Surrogate-model predictions

4H-SiC (space group P63mc), first-neighbour pair formed by a single Na atom replacing Si and Be substituting for Si by ML-HSE06 → neutral binding energy 1.48 eV
zinc-blende GaAs, Sn on Ga's site next to interstitial Cl by estimated HSE06 → binding energy (positive if they attract) (Fermi level at the conduction band's bottom) 0.44 eV